Estimates, from a fitted model

Columns: ML-estimated direct band gap [electron volts]; ML-estimated linear coefficient of thermal expansion [10⁻⁶/K]; ML-estimated volume per atom [Å³ per atom]
Cs2H16Pb3Sn4Cl8N4 3.73 25.1 18.62
Cs2Sb6Te14Ge3 0.45 20.9 33.5
SrHoAgS3 [Pnma] 2.84 13.8 22.9
ordered Mo0.5W1.5O5 0.95 2.8 12.69
Ba0.2Ca0.8ZrO3 5.65 8.7 13.34
N2PdC2 3.84 17.7 16.94
ZnNiS2 1.49 12.0 16.87
MnTiS3 0.89 14.9 18.42
SrMg3C4O12 7.28 14.8 10.41
Sr6Mn4Nb3Bi3O32 2.52 10.3 13.91
Fe2Os2O7 0.44 5.6 10.44
As0.88Si0.12S 2.51 25.1 25.2
PrP2N2 2.06 9.7 15.02
LaInS3 2.23 13.5 22.9
H9PdAsC3Cl2 4.23 27.9 12.35
B0.0047Si0.0543Ge0.926Sn0.015 0.84 6.8 22.6
HfO3 5.26 7.4 11.40
ZnAl1.61Ga0.39O4 6.32 7.0 9.63
Ge2Ru2O7 1.15 5.8 10.43
HfO(PO3)2 7.25 -2.6 14.17
H6PdC4S6 2.59 26.2 15.10
Cs2AgBiBr4.54I1.46 2.41 25.6 37.9
NiAl2Te4 0.93 11.9 27.6
SrTbSm3CuS7 2.11 12.7 22.0
In2HgS2I4 2.33 21.7 34.6
BaTiN2 1.85 10.5 16.19
GeSe0.7S0.3 1.31 14.1 22.1
La2Mn2O5 [P-3m1] 2.95 12.6 13.59
BaY2S4 [I-43d] 2.97 11.8 25.1
SnS0.61Se1.39 1.70 11.8 25.0
K9Sb3PtSe11 2.00 32.3 31.5
Mg2Os2O7 0.34 5.7 10.74